Surrogate-model predictions

{"formula": "Si (100)/MnO2 (100) stack", "xc": "ML-estimated r2SCAN+rVV10", "ideal work of separation [J/m²]": 3}